Estimates for ideal, clean interfaces

- cubic YZn(110)/tetragonal Sr3SiO5(110) stack: surrogate r²SCAN+rVV10 (remark: this method failed a lab check: work of separation) separation work 1.29 J m⁻²
- tetragonal Ba2Nb5O9(001)/hexagonal YGa2(10-11) stack: surrogate r²SCAN+rVV10 separation work 1.48 J m⁻²
- tetragonal Nb3B2(111)/tetragonal LaOF(101) stack: surrogate r²SCAN+rVV10 (remark: this method failed a lab check: work of separation) separation work 1.35 J m⁻²
- P-6m2 MoP(10-11) on P4/nbm BaAl2Te4(100): surrogate r²SCAN+rVV10 (remark: this method failed a lab check: work of separation) separation work 1.4 J m⁻²
- orthorhombic PdSe2(001)/orthorhombic SrSnO3(010) stack: surrogate r²SCAN+rVV10 separation work 0.64 J m⁻²
- β-W(100)/cubic LaPt2(100) stack: surrogate r²SCAN+rVV10 separation work 3.85 J m⁻²
- trigonal Nd2O2Se(0001)/SiO2(001) (I-42d) stack: surrogate r²SCAN+rVV10 separation work 2.27 J m⁻²
- CsCl-type NdCd(100)/cubic Cu3Au(100) stack: surrogate r²SCAN+rVV10 separation work 3.19 J m⁻²
- Pd(111)–Mo2C(110) interface: surrogate r²SCAN+rVV10 (remark: this method has passed no lab check, and failed one on pairs that react) ideal work of separation (W_sep) 4.21 J m⁻²
- P63/mmc MoS2(0001) on P63/mmc YSF(0001): surrogate r²SCAN+rVV10 separation work 0.21 J m⁻²
- Pm-3n Nb3Pt(100) on Im-3m Fe(110): surrogate r²SCAN+rVV10 separation work 4.61 J m⁻²
- cubic Fe4N(110)/trigonal Te(10-10) stack: surrogate r²SCAN+rVV10 (remark: this method failed a lab check: work of separation) separation work 2.63 J m⁻²
- C15 ScNi2(110)/hexagonal Ti3Se4(10-10) stack: surrogate r²SCAN+rVV10 separation work 2.15 J m⁻²
- P42/mnm TaO2(110) on P-3m1 CaZn2As2(0001): surrogate r²SCAN+rVV10 (remark: this method failed a lab check: work of separation) separation work 0.99 J m⁻²
- cubic CdS(100)/tetragonal LaOF(001) stack: surrogate r²SCAN+rVV10 separation work 0.96 J m⁻²
- P-421m BaS3(100) on F-43m AlAs(111)A: surrogate r²SCAN+rVV10 separation work 1.35 J m⁻²